Output of a DFT surrogate for materials that may not exist.

With ML-r²SCAN+rVV10, we obtain for ScBi3S6 [P21/m, #11] (remark: without LO-TO splitting) a maximum zone-center phonon frequency (no LO-TO splitting) of 324 cm⁻¹.

Calculations on CaMgHf2O6 [P63/mmc, #194] with ML-r2SCAN meta-GGA (remark: without LO-TO splitting) yield a maximum zone-center phonon frequency (no LO-TO splitting) of 742 cm⁻¹.

Calculations on Ag3TiS4 [I-42m] with ML-r2SCAN meta-GGA (remark: without LO-TO splitting) yield a maximum zone-center phonon frequency (no LO-TO splitting) of 394 cm⁻¹.

With ML-r2SCAN meta-GGA, we obtain for Sr5CaIr4O18 [Pc] (remark: without LO-TO splitting) a maximum zone-center phonon frequency (no LO-TO splitting) of 789 cm⁻¹.